Machine-learning estimates, not calculations

surrogate HSE gives a Cu-for-Zr substitution adjacent to a Ta-for-Hf substitution (Cu_Zr–Ta_Hf) in monoclinic ordered Hf0.5Zr0.5O2 (#7) (an ordered alloy) (remark: shallow levels aren't counted) an E(-/2-) - E_VBM of 2.88 eV.

ML-HSE gives an As-for-C substitution adjacent to an Au-for-C substitution (As_C–Au_C) in 4H-CSi a binding energy (positive = bound) for As_C (q = +1) + Au_C (q = 0) ⇌ (As_C-Au_C) (q = +1) of 0.21 eV.

estimated HSE predicts that interstitial Co (Co_i) diffusion in tetragonal O2Zr (#137) (charge state +2) has a migration barrier of 1.83 eV.

estimated HSE gives an Al-for-Ga substitution adjacent to the In self-interstitial (Al_Ga–In_i) in monoclinic GaInO4Zn (#10) (an ordered alloy) a binding energy (positive = bound) for Al_Ga (q = 0) + In_i (q = +3) ⇌ (Al_Ga-In_i) (q = +3) of 0.35 eV.

ML-estimated HSE gives a S-for-O substitution adjacent to a Ti vacancy (S_O–V_Ti) in rutile O2Ti (#136) a binding energy (positive = bound) for neutral pair from neutral constituents of 4.18 eV.

ML-estimated HSE gives interstitial Li next to interstitial O in β-Ga2O3 (C2/m) (remark: shallow levels aren't counted) an E(+/-) - E_VBM of 2.61 eV.

ML-predicted HSE predicts that a substitutional Ru dopant adjacent to a Na interstitial (Ru_Si–Na_i) in diamond cubic Si (#227) (remark: shallow levels aren't counted) has an E(3+/2+) - E_VBM of 0.07 eV.

ML-HSE predicts that a Mn-for-In substitution adjacent to a Cl interstitial (Mn_In–Cl_i) in zinc blende InP has a binding energy (positive = bound) for Mn_In (q = -1) + Cl_i (q = 0) ⇌ (Mn_In-Cl_i) (q = -1) of 0.81 eV.

ML-estimated HSE predicts that a Li-for-Ga substitution adjacent to a Ti-for-Ga substitution (Li_Ga–Ti_Ga) in wurtzite GaN (#186) has a binding energy (positive = bound) for Li_Ga (q = -2) + Ti_Ga (q = +1) ⇌ (Li_Ga-Ti_Ga) (q = -1) of 1.26 eV.

estimated r²SCAN gives interstitial Ti (Ti_i) diffusion in orthorhombic N2OSi2 (#36) (charge state +4) a migration barrier of 1.31 eV.

estimated r²SCAN predicts that migration of the Fe_Zn–V_Zn pair in wurtzite OZn (#186) (charge state -2) has a migration barrier of 1.01 eV.

ML-HSE gives a Ta-for-Hf substitution adjacent to a Co interstitial (Ta_Hf–Co_i) in ferroelectric orthorhombic HfO2 (remark: shallow levels aren't counted) an E(2+/+) - E_VBM of 4.12 eV.